Properties predicted by machine learning

## C4H4CoN4O6 (Pmna)
ML-r²SCAN+rVV10 results
shear modulus G: 12.7 GPa